Predictions of a model fitted to DFT for possibly hypothetical materials (not simulated directly):

[ML-r²SCAN] Y3InSe2O4 (P6322): largest phonon band gap = 14 cm-1
[ML-r²SCAN] CaMgSn (Pnma): largest phonon band gap = 14 cm-1
[ML-r2SCAN+rVV10] CH3KN2O (P212121): largest phonon band gap = 1388 cm-1
[ML-r²SCAN] Cu2Y2TeO3 (C2): largest phonon band gap = 28 cm-1